Surrogate-model predictions

When the ThRh3(111) [Pm-3m]/LuIr2(111) [Fd-3m] interface is calculated with ML-predicted r2SCAN+rVV10, the work of separation is 3.9 J/m².

We ran ML-predicted r2SCAN+rVV10 on the TiN(100) [Fm-3m]/PdSe2(001) [Pbca] interface (remark: this method failed a lab check: work of separation) and found that its work of separation is 1.27 J/m².

We ran ML-predicted r2SCAN+rVV10 on the Nd2O3(0001) [P-3m1]/NiCl2(0001) [R-3m] interface and found that its work of separation is 0.33 J/m².

When Sc(0001) on ZrC(110) (rock salt structure) is calculated with ML-predicted r2SCAN+rVV10 (remark: this method has passed no lab check, and failed one on pairs that react), the work of separation is 4.24 J/m².

We ran ML-predicted r2SCAN+rVV10 on P63/mmc Zr(10-11) on Fm-3m PbSe(110) (remark: this method failed a lab check: work of separation) and found that its work of separation is 2.32 J/m².

When the NbN(100) [Fm-3m]/AlTi4N3(0001) [P63/mmc] interface is calculated with ML-predicted r2SCAN+rVV10, the work of separation is 3.99 J/m².

We ran ML-predicted r2SCAN+rVV10 on I-43d Y2C3(110) on Fd-3m Ge(110) (remark: this method failed a lab check: work of separation) and found that its work of separation is 2.46 J/m².

We ran ML-predicted r2SCAN+rVV10 on the Cu3Al(100) [Pmmn]/Co(110) [Fm-3m] interface and found that its work of separation is 3.35 J/m².

We ran ML-predicted r2SCAN+rVV10 on the MgCu2(110) [Fd-3m]/LaCd(110) [Pm-3m] interface and found that its work of separation is 2.38 J/m².

We ran ML-predicted r2SCAN+rVV10 on the LaMg2(111) [Fd-3m]/SnSe(100) [Pnma] interface (remark: this method failed a lab check: work of separation) and found that its work of separation is 1.4 J/m².

When the CdGeAs2(100) [I-42d]/AgInSe2(103) [I-42d] interface is calculated with ML-predicted r2SCAN+rVV10, the work of separation is 0.79 J/m².

We ran ML-predicted r2SCAN+rVV10 on the TaB2(10-11) [P6/mmm]/TiRu(110) [Pm-3m] interface and found that its work of separation is 4.64 J/m².

We ran ML-predicted r2SCAN+rVV10 on the Ir4Si5(001) [P21/m]/VB2(10-12) [P6/mmm] interface and found that its work of separation is 4.12 J/m².

When F-43m GaAs(111)B on Pmn21 Ag3PSe4(010) is calculated with ML-predicted r2SCAN+rVV10, the work of separation is 0.65 J/m².

When P63/mmc Zr2InN(0001) on Pnnm PtGe2(110) is calculated with ML-predicted r2SCAN+rVV10, the work of separation is 3.55 J/m².

When the TaO2(100) [P42/mnm]/Co2AlSi2(01-11) [P-3m1] interface is calculated with ML-predicted r2SCAN+rVV10, the work of separation is 1.3 J/m².

When the TlF(001) [Pbcm]/SrZnO2(001) [Pnma] interface is calculated with ML-predicted r2SCAN+rVV10, the work of separation is 1.38 J/m².

We ran ML-predicted r2SCAN+rVV10 on the RuP2(010) [Pnnm]/MgTi2O5(001) [Cmcm] interface and found that its work of separation is 0.83 J/m².

We ran ML-predicted r2SCAN+rVV10 on the NbPd3(001) [I4/mmm]/Sr3Ti2O7(001) [I4/mmm] interface (remark: this method failed a lab check: work of separation) and found that its work of separation is 2.63 J/m².

We ran ML-predicted r2SCAN+rVV10 on the PtSi(100) [Pnma]/WB2(0001) [P63/mmc] interface and found that its work of separation is 4.33 J/m².

When the PtSn2(111) [Fm-3m]/Ta(111) [Im-3m] interface is calculated with ML-predicted r2SCAN+rVV10, the work of separation is 3.8 J/m².

We ran ML-predicted r2SCAN+rVV10 on the Ba2Nb5O9(001) [P4/mmm]/Nb2Se9(001) [P-1] interface (remark: this method failed a lab check: work of separation) and found that its work of separation is 1.28 J/m².

We ran ML-predicted r2SCAN+rVV10 on the Cu3NbSe4(110) [P-43m]/CoF2(100) [P42/mnm] interface and found that its work of separation is 0.59 J/m².

We ran ML-predicted r2SCAN+rVV10 on the LiPd(0001) [P-6m2]/Ta3Al2C(100) [P4132] interface and found that its work of separation is 3.57 J/m².